iridium containing dissolved selenium at 900 kelvin; ML-DFT-r2SCAN; free energy of segregation to grain boundaries: -1.34 eV
nickel containing dissolved tellurium at 550 kelvin; ML-DFT-r2SCAN; free energy of segregation to grain boundaries: -0.93 eV
Sn in Al at 700 K; ML-DFT-r2SCAN; free energy of segregation to grain boundaries: -0.66 eV
silver containing dissolved indium at 700 kelvin; ML-DFT-r2SCAN; free energy of segregation to grain boundaries: -0.12 eV
Sn impurity in HCP Co at T = 450 K; ML-DFT-r2SCAN; free energy of segregation to grain boundaries: -0.58 eV
molybdenum containing dissolved selenium at 600 kelvin; ML-DFT-r2SCAN; free energy of segregation to grain boundaries: -1.47 eV
tungsten containing dissolved rhenium at 850 kelvin; ML-DFT-r2SCAN; free energy of segregation to grain boundaries: -0.53 eV
Co in Mo at 650 K; ML-DFT-r2SCAN; free energy of segregation to grain boundaries: -1.05 eV
rhodium containing dissolved barium at 850 kelvin; ML-DFT-r2SCAN; free energy of segregation to grain boundaries: -2.13 eV
ruthenium containing dissolved sulfur at 500 kelvin; ML-DFT-r2SCAN; free energy of segregation to grain boundaries: -1.69 eV
rhodium containing dissolved cadmium at 900 kelvin; ML-DFT-r2SCAN; free energy of segregation to grain boundaries: -0.58 eV
aluminum containing dissolved chlorine at 900 kelvin; ML-DFT-r2SCAN; free energy of segregation to grain boundaries: -1.38 eV
ruthenium containing dissolved molybdenum at 450 kelvin; ML-DFT-r2SCAN; free energy of segregation to grain boundaries: -0.16 eV
silver containing dissolved manganese at 600 kelvin; ML-DFT-r2SCAN; free energy of segregation to grain boundaries: -0.01 eV
copper containing dissolved bromine at 500 kelvin; ML-DFT-r2SCAN; free energy of segregation to grain boundaries: -1.15 eV
copper containing dissolved cadmium at 850 kelvin; ML-DFT-r2SCAN; free energy of segregation to grain boundaries: -0.49 eV
nickel containing dissolved lanthanum at 550 kelvin; ML-DFT-r2SCAN; free energy of segregation to grain boundaries: -2.20 eV
cobalt containing dissolved bismuth at 450 kelvin; ML-DFT-r2SCAN; free energy of segregation to grain boundaries: -1.07 eV
aluminum containing dissolved gold at 400 kelvin; ML-DFT-r2SCAN; free energy of segregation to grain boundaries: -0.47 eV
nickel containing dissolved potassium at 900 kelvin; ML-DFT-r2SCAN; free energy of segregation to grain boundaries: -1.96 eV
rhodium containing dissolved manganese at 500 kelvin; ML-DFT-r2SCAN; free energy of segregation to grain boundaries: -0.14 eV
Y in Al at 700 K; ML-DFT-r2SCAN; free energy of segregation to grain boundaries: -0.92 eV
Sn in Cu at 400 K; ML-DFT-r2SCAN; free energy of segregation to grain boundaries: -0.63 eV
In in Mo at 500 K; ML-DFT-r2SCAN; free energy of segregation to grain boundaries: -0.95 eV
iridium containing dissolved chromium at 550 kelvin; ML-DFT-r2SCAN; free energy of segregation to grain boundaries: -0.12 eV
silver containing dissolved manganese at 500 kelvin; ML-DFT-r2SCAN; free energy of segregation to grain boundaries: -0.01 eV
iridium containing dissolved hydrogen at 900 kelvin; ML-DFT-r2SCAN; free energy of segregation to grain boundaries: -0.53 eV
tantalum containing dissolved tungsten at 750 kelvin; ML-DFT-r2SCAN; free energy of segregation to grain boundaries: -0.12 eV
K in Ag at 800 K; ML-DFT-r2SCAN; free energy of segregation to grain boundaries: -0.79 eV
ruthenium containing dissolved magnesium at 500 kelvin; ML-DFT-r2SCAN; free energy of segregation to grain boundaries: -0.59 eV
silver containing dissolved bromine at 750 kelvin; ML-DFT-r2SCAN; free energy of segregation to grain boundaries: -0.50 eV
copper containing dissolved calcium at 650 kelvin; ML-DFT-r2SCAN; free energy of segregation to grain boundaries: -1.36 eV